ML estimates for materials that may not exist (not simulated directly)

With ML-r2SCAN+rVV10, we obtain for Mg(BC4S4)2·2H2O (space group I-42d) an effective mass of electrons of 4.9 m₀. Calculations on Ca2CrNbO6 (space group P4bm) with ML-r2SCAN+U yield an effective mass of electrons of 0.87 m₀. Calculations on AlNaO8Ti3 (space group Cm) with ML-r2SCAN meta-GGA yield an effective mass of electrons of 3.4 m₀. Calculations on F6KNaRbTl (space group P21/c) with ML-r2SCAN meta-GGA yield an effective mass of electrons of 0.93 m₀. With ML-r2SCAN meta-GGA, we obtain for Cu2MgSe2 (space group I4/mmm) an effective mass of electrons of 0.153 m₀. Calculations on As2CoH2Mn3O10 (space group P21/c) with ML-r2SCAN meta-GGA yield an effective mass of electrons of 0.45 m₀. Calculations on Cl6CsInNa2 (space group R3) with ML-r2SCAN+rVV10 yield an effective mass of electrons of 0.95 m₀. With ML-r2SCAN+rVV10, we obtain for CeNa2PbS4 (space group P2/m) an effective mass of electrons of 24.1 m₀. With ML-r2SCAN+U, we obtain for Bi4Gd2O15PrSn3 (space group P-1) an effective mass of electrons of 1.17 m₀. With ML-r2SCAN meta-GGA, we obtain for AgBePS4 (space group P1) an effective mass of electrons of 1.09 m₀. With ML-r2SCAN meta-GGA, we obtain for Cs2H5K4PZn (space group C2/c) an effective mass of electrons of 0.53 m₀. Calculations on GdO16RbSn12Sr2 (space group P3) with ML-r2SCAN meta-GGA yield an effective mass of electrons of 0.70 m₀.